Machine-learning estimates, not calculations

We ran estimated r²SCAN+rVV10 on a MAX-phase Ti2GaN(0001)/silicon carbide (110) [F-43m] stack (remark: this method failed a lab check: work of separation) and found that its ideal work of separation is 4.5 J m⁻².

We ran estimated r²SCAN+rVV10 on a tetragonal InGaP2(001) [zincblende (100)]/cubic barium stannate (100) stack and found that its ideal work of separation is 1.6 J m⁻².